Machine-learning estimates, not calculations

estimated HSE06 hybrid DFT predicts that the Se–Li complex (Se_O–Li_Al) in alpha-aluminium oxide (R3̄c, #167) has an Eb for (Li_Al-Se_O)²⁺ from Li_Al⁰ + Se_O²⁺ (positive = bound) of 4.04 eV.
estimated HSE06 hybrid DFT predicts that the O–Cl complex (Oᵢ–Cl_O) in cubic yttrium(III) oxide (remark: shallow levels aren't counted) has an E(1+/1-) - E_VBM of 1.87 eV.